Provenance: each value below was estimated by a machine-learned model emulating the named method, and none was calculated or measured. Some random noise has been added.

The ML-estimated HSE06 value of the binding energy (cost of moving the two defects far apart, all species neutral) for Re on the Ge sublattice and the Ni_Si substitutional defect side by side in SiGe, ordered as zinc blende (the real alloy is random) is about 0.5 eV.
For a single Ga3V defect in Si after capturing the S_i defect, the trapping energy (energy released when the neutral cluster binds one more neutral interstitial) at the ML-estimated HSE06 level of theory is 5.97 eV.
The ML-estimated HSE06 result for the association energy (energy released on pairing, with all species neutral) of a vacant Ge site adjacent to S substituting for Si in SiGe (F-43m) is 2.9 eV.
In this work, the segregation energy per dopant atom for Se substituting for Si at the interface of TiIr on Si(001) (remark: an idealized interface) at the ML-estimated r2SCAN level is about -2.4 eV.
For a defect pair in In0.5Ga0.5As, with In and Ga in alternate (001) planes (the real alloy is mostly random) with the Au-on-Ga substitution next to one Zr atom in an interstitial position, we find the ML-estimated HSE06 neutral-state binding energy to be about 2.35 eV.
